Q: What does ML-HSE06 with spin–orbit coupling give for the Al0.8125Ga0.1875As0.9375Sb0.0625–GaAs heterointerface (substrate: InP(001)) (remark: this method failed a lab check)?
A: The electron barrier from the first layer into the second is -0.5 eV.